Estimated by a model fitted to DFT

Formula & Theory & Remark & W$_{sep}$ [J m⁻²] \\
\hline
Cr(110) on an OsB$_2$(210) substrate & surrogate r2SCAN+rVV10 & this method has passed no lab check, and failed one on pairs that react & 4.09 \\
SrPd$_2$(110) on a NiS(02$\bar{2}$1) substrate & surrogate r2SCAN+rVV10 & - & 2.13 \\
P213 CoSi(100) on P4/nmm NdOBr(001) & surrogate r2SCAN+rVV10 & this method failed a lab check: work of separation & 0.35 \\
Pt$_3$Si(11$\bar{1}$) on an Al(100) substrate & surrogate r2SCAN+rVV10 & - & 3.68 \\
MgCl$_2$(0001) on a Ta$_2$O$_5$(100) substrate & surrogate r2SCAN+rVV10 & - & 0.24 \\
Cu$_3$Au(111) on a RhSi(001) substrate & surrogate r2SCAN+rVV10 & this method has passed no lab check, and failed one on pairs that react & 2.71 \\
Hf$_2$Ge(112) on a V$_2$AlC(0001) substrate & surrogate r2SCAN+rVV10 & - & 4.12 \\
P6/mmm AlB2(10-11) on Pnma Sb2Se3(100) & surrogate r2SCAN+rVV10 & this method failed a lab check: work of separation & 0.82 \\
P4/mbm Hf3Ge2(110) on Pm-3m Sr3BiN(110) & surrogate r2SCAN+rVV10 & this method failed a lab check: work of separation & 1.38 \\
Os(0001) on BN(110) (zinc blende structure) & surrogate r2SCAN+rVV10 & this method failed its lab check & 2.35 \\
KSmS$_2$(0001) on a Li$_2$S(111) substrate & surrogate r2SCAN+rVV10 & - & 0.39 \\
PrHg(111) on a TmAu(100) substrate & surrogate r2SCAN+rVV10 & - & 2.23 \\
Os(10$\bar{1}$1) on a tetragonal ZrO$_2$(001) substrate & surrogate r2SCAN+rVV10 & this method failed a lab check: work of separation & 1.92 \\
Rh(100) on an Ag(100) substrate & surrogate r2SCAN+rVV10 & - & 3.05 \\
SrTl(110) on a MgPd(111) substrate & surrogate r2SCAN+rVV10 & - & 2.07 \\
Fd-3m MgCu2(100) on R-3m NaTlO2(10-14) & surrogate r2SCAN+rVV10 & this method failed a lab check: work of separation & 1.86 \\
V(110) on Y2Si2O7(110) (thortveitite structure) & surrogate r2SCAN+rVV10 & this method failed a lab check: a work of adhesion's change between two substrates & 1.64 \\
Pm-3m ErMg(111) on P-3m1 La2O3(0001) & surrogate r2SCAN+rVV10 & this method failed a lab check: work of separation & 1.52 \\
I4/m Ti5Se4(100) on F-43m CuI(110) & surrogate r2SCAN+rVV10 & this method failed a lab check: work of separation & 0.3 \\
La(001) on an Al-terminated Ta$_2$AlC(0001) substrate & surrogate r2SCAN+rVV10 & this method has passed no lab check, and failed one on pairs that react & 2.32 \\
YCo$_5$(11$\bar{2}$1) on a Zr(0001) substrate & surrogate r2SCAN+rVV10 & - & 4.22 \\
Pm-3m Mg3NF3(100) on Ima2 Sr2In2O5(100) & surrogate r2SCAN+rVV10 & - & 1.36 \\
Pm-3n Nb3Sn(100) on Pnnm CuSe2(010) & surrogate r2SCAN+rVV10 & - & 3.33 \\
P63mc CdBr2(0001) [4H polytype] on Pbcn MgTe2O5(010) & surrogate r2SCAN+rVV10 & - & 0.22 \\
Nb$_4$O$_5$(101) on an AlInN$_2$(110) [wurtzite (10-10)] substrate & surrogate r2SCAN+rVV10 & this method failed a lab check: work of separation & 2.22 \\
SrMg(100) on a BaSnO$_3$(100) substrate & surrogate r2SCAN+rVV10 & this method failed a lab check: work of separation & 3.31 \\
Ta(110) on a Mo$_2$N(100) substrate & surrogate r2SCAN+rVV10 & this method has passed no lab check, and failed one on pairs that react & 4.45 \\
SrNbO$_3$(100) on a NbFeSb(110) substrate & surrogate r2SCAN+rVV10 & this method failed a lab check: work of separation & 2.46 \\
Pb(001) on a MgF$_2$(110) substrate & surrogate r2SCAN+rVV10 & this method failed a lab check: a work of adhesion's change between two substrates & 0.32 \\
Cr$_3$C$_2$(001) on a SrBi$_2$Ta$_2$O$_9$(100) substrate & surrogate r2SCAN+rVV10 & this method failed a lab check: work of separation & 2.94 \\
R-3c Zr3O(0001) on R-3m Sb2Te3(0001) & surrogate r2SCAN+rVV10 & this method failed a lab check: work of separation & 2.39 \\
BAs(110) on a RbTmS$_2$(10$\bar{1}$4) substrate & surrogate r2SCAN+rVV10 & - & 0.51 \\